Estimated by a model fitted to DFT

compound  space group  system  theory  remark  transition level above valence band (+1/0) [eV]
4H-SiC  P63mc  interstitial K next to interstitial Ni  estimated DFT-HSE06  shallow levels aren't counted  2.44